Crystal	Symmetry	Case	Theory	Remark	Result
P2/c MgWO4(110) on 4H SiC(0001)A	-	-	ML-r²SCAN+rVV10 with HSE06 band edges	-	valence offset (film less substrate) -2.70 eV
AlF3	P41212	-	ML-r²SCAN0	-	electronic permittivity 1.90
tellurium dioxide	P4_12_12	F_{Te}, at the defect's most favorable μ limit	ML-r²SCAN with HSE06 band edges	further charges may be stable	formation energy with Fermi level in mid gap 2.19 eV
Ac2O2(SO4)	C2/c	-	ML-G0W0 with spin-orbit coupling	-	estimated band gap 7.54 eV
1L BiOCl/TiSe2 interface	-	-	ML-r²SCAN+rVV10 with HSE06 band edges	this method failed a lab check	electron barrier 0.79 eV
AgMgAlS3	Cc	P_{S}	an ML model of the study of a defect (r²SCAN+rVV10, against HSE06's band edges, with one trapped carrier's self-interaction removed)	further charges may be stable	defect's formation energy in mid-gap, under the growth that favours it 1.37 eV
amorphous Se0.67As0.22Ge0.11	-	-	ML-r²SCAN with HSE06's shift	a learned potential made the glass; this method failed a lab check	estimated Tauc gap 1.70 eV
Be2Fe3Co3Si8	R3m	-	ML-r²SCAN	-	shear modulus 119 GPa
HgBeSiO4	I-4	-	ML-HSE06	-	estimated band gap 3.51 eV
Ba3InSeS2	R-3m	-	ML-r²SCAN	-	shear modulus 18.2 GPa
Ti3CrGe3N	Pm-3m	-	ML-r²SCAN	-	bulk modulus 140 GPa
ErTiO3	Pnma	(100) surface, from the bulk band edges	ML-HSE06	4f levels left out	ionization potential 3.80 eV
amorphous Sn0.64Ca0.36O1.64	-	-	ML-r²SCAN+rVV10	a learned potential made the glass	Young's modulus 102 GPa
amorphous Sn49W28As23 oxide	-	-	ML-r²SCAN	a learned potential made the glass	static dielectric constant 11.6
Ba2CaAl2O6	R-3m	O_{i}	ML-HSE06	further charges may be stable	transition level above valence band (+1/0) 0.52 eV
Sr2Ge2Bi	P4/mbm	-	ML-r²SCAN	-	plasma frequency 3.44 eV